Predictions of a model fitted to DFT for materials that may not exist (not simulated directly)

At the ML-r²SCAN+rVV10 level, a stack of two Nb2S monolayers (remark: this method failed a lab check) shows a work of adhesion of 0.554 J m⁻².
At the ML-DFT (r2SCAN) level, LaRhAl4P2 [I4mm] shows a ħω_p (r²SCAN) of 2.87 eV.
According to ML-DFT (r2SCAN), AlGe [P-1] has a rigidity modulus of 39.3 GPa.
At the ML-r²SCAN with HSE06's shift level, a-Hf0.76Si0.15Al0.09O0.782N0.782 (remark: a learned potential made the glass; this method failed a lab check) shows a predicted Tauc gap of 3.48 eV.
According to ML-r²SCAN+rVV10, a-In33Ge13Se54 (remark: a learned potential made the glass) has a mass per unit volume of 5.45 g/cm3.
At the ML-r²SCAN+rVV10 level, the CoSi2 (111)/ML WSe2 junction shows an ideal work of separation (unrelaxed) of 0.38 J m⁻².
According to ML-r²SCAN+rVV10, CaLa2YBi4 [P2/m] has a plasma frequency ωp of 2.66 eV.
According to ML-DFT (r2SCAN), CsCl-type calcium oxide (110) has a valence band maximum below the vacuum level of 3.88 eV.
At the ML-DFT (r2SCAN) level, the V_La^{×} defect in LaAg2In [Pmna] (La-rich) shows a formation energy of 2.38 eV.
According to ML-DFT (r2SCAN), TlMn3V2O8 [Cm] has a CBM effective mass of 6.3 m₀.
At the ML-r²SCAN+D4 level, Li3AgCl4 [P-1] shows a low-frequency dielectric constant of 10.4.
At the ML-DFT (r2SCAN) level, Y3CuO5 [P31m] shows a predicted bandgap energy of 2.60 eV.
At the ML-DFT (r2SCAN) level, NiSi on amorphous ZrO2 (remark: a learned potential made the glass) shows a work of separation W_sep without relaxation of 1.57 J m⁻².
At the ML-DFT (r2SCAN) level, NbIrGa (30-32) [P-62m] shows a workfunction of 4.48 eV.
According to ML-DFT (PBEsol), Cu6InGe (10-10) [P-6m2] has a workfunction of 4.55 eV.
According to ML-DFT (r2SCAN), a dilute Sc solute in Au [Fm-3m] has an enthalpy of solution from the pure element of -2.52 eV.
According to ML-HSE06 + SOC, the MgSTe (56.25% Te)/GaSb heterojunction grown on InAs(001) (remark: this method failed a lab check) has a valence band step from the second layer to the first layer of -1.65 eV.
According to ML-DFT (r2SCAN), Ni3Zn2Si (111) [Cmmm] has a surface formation energy of 1.65 J m⁻².
According to ML-DFT (r2SCAN), Al2GaAs2P (100) [Ama2] has a valence band maximum below the vacuum level of 5.65 eV.
According to ML-r²SCAN+rVV10, Be (0001)/Y2Si2O7 (110) (remark: this method failed a lab check) has an interfacial work of separation of 0.92 J m⁻².
According to ML-DFT (r2SCAN), CrSnO2 (10-10) [P6_3/mmc] has a surface formation energy of 0.93 J m⁻².
According to ML-r²SCAN+rVV10, the TaN (100)/ML arsenene junction has an ideal work of separation (unrelaxed) of 2.26 J m⁻².
According to ML-HSE06 + SOC, the Si0.46875Ge0.5Sn0.03125/Ge heterojunction grown on AlAs(001) (remark: this method failed a lab check) has a conduction band step from the first layer to the second layer of 0.19 eV.
According to ML-HSE06 + SOC, Zn0.1875Cd0.8125Se/Al0.25Ga0.75As0.4375Sb0.5625 on InP(001) (remark: this method failed a lab check) has a valence band step from the second layer to the first layer of -1.15 eV.
At the ML-hybrid DFT (HSE06) level, Na4TaNp3O12 [R3] shows a low-frequency dielectric constant of 18.9.
At the ML-DFT (r2SCAN) level, Ba9As2Se6 [Pnnm] shows a high-frequency dielectric constant ε∞ (r2SCAN) of 5.65.
At the ML-r²SCAN+rVV10 level, YZnSn2As3 [R-3m] shows a rigidity modulus of 34.2 GPa.
According to ML-r²SCAN+rVV10, a-Si0.76Ge0.12Ca0.12O1.04N0.56 (remark: a learned potential made the glass) has a modulus of elasticity of 111 GPa.
According to ML-hybrid DFT (HSE06), K6LuN3 [R-3m] has a predicted bandgap energy of 0.92 eV.
At the ML-DFT (r2SCAN) level, amorphous 78SiO2·22Sc2O3 (remark: a learned potential made the glass) shows a predicted band gap (tail states included) of 4.31 eV.
According to ML-r²SCAN, quasi-harmonic to first order, YSnGe [Cmcm] has a mean linear thermal expansion coefficient at 300 K from r2SCAN of 14.1 10⁻⁶/K.
At the ML-r²SCAN+rVV10 level, Fm-3m SnF3(100) on P63/mmc Ti(10-11), fit 2 (remark: this method failed a lab check) shows an interfacial work of separation of 4.02 J m⁻².